crystal & symmetry & theory & remark & result \\
\hline
Au (001) bonded to CaF2 (111) & - & ML-r2SCAN+rVV10 with HSE06 band edges & - & electron barrier 4.62 eV \\
(110)-oriented B4Ni4Zn surface & Immm & an ML model of the study of adsorption in HSE06+D4 (starting from r2SCAN+rVV10's structures) & - & adsorption energy of S by HSE06+D4 -1.68 eV \\
(110)-oriented Ba3Pt2TiZn surface & Cmm2 & ML-r2SCAN & - & surface energy 0.47 J/m2 \\
Ag4Cs4HfS9Te3Ti3 & C2/m & ML-r2SCAN+rVV10 & - & formation energy -1.22 eV/atom \\
Pr0.9Ti0.1O0.94N0.4/3C-SiC & - & ML-r2SCAN with hybrid band edges & a learned potential made the glass; this method failed a lab check; 4f levels left out & electron barrier 1.45 eV \\
β-Ga0.5Al1.5O3/β-Al0.5In0.25Ga1.25O3 interface, strained to β-In0.25Ga1.75O3 (010) & - & an ML model of a dielectric-dependent hybrid+SOC & this method failed a lab check & hole barrier from the first layer into the second -0.21 eV \\
LaSi2 (lanthanum disilicide) & I41/amd & ML-r2SCAN & - & formation energy -0.72 eV/atom \\
AlP0.125As0.875/Hg0.0625Zn0.75Cd0.1875S0.25Se0.75 interface, strained to GaAs (110) & - & ML-HSE06+SOC & this method failed a lab check & electron barrier from the first layer into the second -0.43 eV \\